These notes report only estimates from a machine-learned model of what the named methods would give, not calculations or measurements. Some random noise has been added.

The ML-HSE value of the E_b (positive means attraction) for neutral defects for Cd on Ge's site next to interstitial N in zinc-blende SiGe (F-43m, an ordered alloy) is 1.5 eV.
In ML-HSE, the binding energy (positive if they attract) (between neutral defects) associated with the complex formed by a F substitutional on Ge and a Pt substitutional on Ge (FGe–PtGe) in zinc blende Si0.5Ge0.5 (an ordered alloy) is 0.9 eV.
Result for the Re$_{\mathrm{Si}}$–As$_{\mathrm{Si}}$ pair in Si-I, ML-HSE level, pairing energy (energy cost of separating the pair) for neutral defects: about 1.6 eV.
Within ML-HSE, the binding energy of the complex (> 0 is attractive) for neutral pair from neutral constituents for Y at a substitutional site neighboring a Co interstitial defect in diamond cubic Si comes to 2.1 eV.
